Estimated by a model fitted to DFT

When P6/mmm YB2(10-10) on P42/mnm MnO2(110) is calculated with surrogate r²SCAN+rVV10 (remark: this method failed a lab check: work of separation), the work per unit area to separate the interface into two free surfaces is 3.43 J m⁻².